# Approximate values from a learned model for possibly hypothetical materials

Calculations on Lu2YN3 (001) (Immm, orthorhombic) with ML-r2SCAN yield a specific surface energy of 1.20 J m-2.
With ML-r²SCAN+rVV10, we obtain for a-In0.94Sr0.06O1.47 (remark: a learned potential made the glass) an elastic modulus of 104 GPa.
Calculations on HoNbNi2B2Mo (R3m) with ML-r2SCAN (remark: 4f levels left out) yield an estimated energy band gap of 0.00 eV.
With ML-r²SCAN+rVV10, we obtain for Ba2Cd2P3 (010) (C2/m, monoclinic) a specific surface energy of 0.88 J m-2.
With ML-r2SCAN, we obtain for a HfCd/ZrO2 stack (remark: a learned potential made the glass; this method failed a lab check) a gate electrode EWF of 3.69 eV.
Calculations on the BaHf0.75Zr0.25O3/Ba0.5Sr0.5Zr0.75Sn0.25O3 heterojunction on a (001) AgNbO3 substrate with an ML model of a dielectric-dependent hybrid + SOC (remark: this method failed a lab check) yield a valence band offset of BaZr0.25Hf0.75O3 with respect to Ba0.5Sr0.5Zr0.75Sn0.25O3 of 0.15 eV.
With ML-r²SCAN+rVV10, without spin-orbit coupling, averaged at 300 K, over all directions, we obtain for MgBe4S5 (I-4, tetragonal) an average effective mass of holes of 0.91 m₀.
Calculations on Mg8ZrAg2Sn3Au6 (P-3m1, trigonal) with ML-r2SCAN yield a plasma energy of 4.42 eV.
Calculations on Cu2ZnSnS4 (132) (C2, monoclinic) (from the bulk band edges) with ML-HSE06 yield a VBM depth below vacuum of 5.91 eV.
Calculations on MnCrO4 (P2/m, monoclinic) with ML-r²SCAN+rVV10 yield a plasma energy of 1.10 eV.
With ML-r2SCAN, we obtain for Mg4Al6O12Se (I-43m) a modulus of rigidity of 44.6 GPa.
Calculations on Al(001) on GaPO4(01−12) (berlinite structure) with ML-r²SCAN+rVV10 with HSE06 band edges yield an n-SBH of 1.94 eV.